Estimates, from a fitted model

# ML-estimated fundamental gap [eV]; ML-estimated highest phonon frequency [cm^-1]; ML-estimated formation enthalpy [eV per atom]; ML-estimated Debye temperature [K]
barium iron manganese oxide BaFe0.9Mn0.1O2: 1.71, 628, -2.30, 319
TiI4O12 [P4/n]: 3.33, 857, -0.79, 273
rubidium tantalum sulfide Rb2Ta4S11: 1.28, 455, -1.18, 189
indium aluminum sulfide InAlS3: 2.85, 487, -1.06, 265
cerium cobalt phosphide CeCo4P12 [Im-3, No. 204]: 0.18, 482, -0.64, 621
MnCd0.85Ba0.15S2: 2.34, 325, -0.99, 242
erbium indium selenide ErIn3Se6: 1.18, 226, -0.99, 199
lead molybdenum tungsten oxide PbMo0.8W0.2O4 [I41/a, No. 88]: 3.52, 923, -1.83, 237
Cu0.01Bi2Te2.91Se0.09: 0.21, 137, -0.17, 158
Na0.85Li0.15Cl: 8.29, 227, -2.13, 317
Sr3LaNb3Pt3O18: 2.23, 807, -2.40, 359
BaPd(PO3)4: 2.74, 1269, -2.41, 337
Li3GaP1.98Si0.02: 2.25, 442, -0.73, 495
Tl2In1.95Al0.05SeS3: 2.28, 338, -0.61, 162
lanthanum erbium sulfide La3ErS6: 2.23, 327, -2.43, 283
tin molybdenum tungsten oxide Sn2Mo0.6W0.4O5: 2.38, 929, -1.80, 240
ZnIn2TeSe3: 1.72, 218, -0.65, 201
MoSe0.97Te1.03: 1.15, 334, -0.52, 235
NaEuGeS4: 1.85, 416, -1.30, 227
Co0.4Mn0.6O2H2: 3.30, 3478, -1.32, 440
PrInS2Br2 [P21/c]: 2.68, 334, -1.64, 195
PSeBr9: 2.31, 420, -0.30, 116
rubidium palladium bromide Rb4PdBr6: 1.85, 207, -1.58, 130
La3Tm3H6C2O15: 5.24, 2631, -2.64, 363
indium tin selenide InSnSe3 [P-31m, No. 162]: 1.29, 245, -0.49, 172
Pr4B3Sb6RhO27: 2.62, 1128, -2.39, 405
cadmium manganese telluride Cd0.91Mn0.09Te [F-43m, No. 216]: 1.72, 179, -0.50, 154
thallium telluride Tl2Te5: 0.59, 161, -0.13, 131
cerium lutetium oxide Ce0.95Lu0.05O2: 3.19, 495, -3.80, 449
cesium lithium lutetium chloride Cs2LiLuCl6: 7.79, 286, -2.49, 192
Pr2MnGe2S6O: 2.35, 528, -1.56, 278
CsZn2BCl2O3: 6.34, 1257, -2.10, 218